Machine-learning estimates, not calculations

| Crystal | Method | Remark | Result |
|---|---|---|---|
| W(100) [Im3̄m]/SiGe(110) [F4̄3m] | ML-estimated r2SCAN+rVV10 | this method failed a lab check: work of separation | work of interfacial separation 4.26 J/m^2 |
| ZrIr₃(111) [Pm3̄m]/LaMg₂(111) [Fd3̄m] | ML-estimated r2SCAN+rVV10 | - | work of interfacial separation 3.34 J/m^2 |
| Ru(101̄1) [P6₃/mmc]/Cr₂O₃(011̄2) [R3̄c] | ML-estimated r2SCAN+rVV10 | this method failed a lab check: work of separation | work of interfacial separation 2.23 J/m^2 |
| TiH₂(112) [I4/mmm]/BaO(100) [Fm3̄m] | ML-estimated r2SCAN+rVV10 | this method failed a lab check: work of separation | work of interfacial separation 1.44 J/m^2 |
| TiH₂(112) [I4/mmm]/Si₃Ge(112) [P4̄m2] [diamond structure (110)] | ML-estimated r2SCAN+rVV10 | this method failed a lab check: work of separation | work of interfacial separation 2.02 J/m^2 |
| Pm-3m MgPd(100) on Pm-3m BaMoO3(100) | ML-estimated r2SCAN+rVV10 | - | work of interfacial separation 1.7 J/m^2 |
| SrBiO₃(011) [P2₁/c]/MgMoN₂(101̄0) [P6₃/mmc] | ML-estimated r2SCAN+rVV10 | - | work of interfacial separation 2.15 J/m^2 |
| YTaO₄(010) [P2/c]/NaHoS₂(0001) [R3̄m] | ML-estimated r2SCAN+rVV10 | - | work of interfacial separation 0.41 J/m^2 |
| YB₆(110) [Pm3̄m]/ZrS₂(0001) [P3̄m1] | ML-estimated r2SCAN+rVV10 | this method failed a lab check: work of separation | work of interfacial separation 1.11 J/m^2 |
| Cu₂CdSnTe₄(101) [I4̄2m]/PdS(100) [P4₂/m] | ML-estimated r2SCAN+rVV10 | - | work of interfacial separation 1.09 J/m^2 |
| PbF₂(111) (fluorite type)–Co(0001) interface | ML-estimated r2SCAN+rVV10 | this method failed a lab check: a work of adhesion's change between two substrates | work of separation (WoS) 0.79 J/m^2 |
| W(100) [Im3̄m]/Mo₃Si(100) [Pm3̄n] | ML-estimated r2SCAN+rVV10 | - | work of interfacial separation 5.41 J/m^2 |
| P-3m1 Er2O2Se(0001) on F-43m BAs(111)B | ML-estimated r2SCAN+rVV10 | - | work of interfacial separation 1.46 J/m^2 |
| I4/mcm TiSb2(110) on Ima2 Sr2In2O5(100) | ML-estimated r2SCAN+rVV10 | this method failed a lab check: work of separation | work of interfacial separation 2.38 J/m^2 |
| PtTe(0001) [R3̄m]/Pd₂B(101) [Pnnm] | ML-estimated r2SCAN+rVV10 | - | work of interfacial separation 1.25 J/m^2 |
| I4/mmm Y2BiO2(001) on I4/mmm Rb2HgO2(101) | ML-estimated r2SCAN+rVV10 | this method failed a lab check: work of separation | work of interfacial separation 1.26 J/m^2 |